Machine-learning estimates, not calculations

ML-r2SCAN+rVV10 run on MnS(100)/ZnSiN2(010) stack finished: work per unit area to separate the interface into two free surfaces = 1.85 J/m²
ML-r2SCAN+rVV10 run on MgB2(0001)/CaWO4(101) stack (remark: this method failed a lab check: work of separation) finished: work per unit area to separate the interface into two free surfaces = 0.83 J/m²
ML-r2SCAN+rVV10 run on NiGe(011)/TiTc(110) stack finished: work per unit area to separate the interface into two free surfaces = 3.58 J/m²
ML-r2SCAN+rVV10 run on BaCu2O2(001)/SiSe2(110) stack finished: work per unit area to separate the interface into two free surfaces = 0.66 J/m²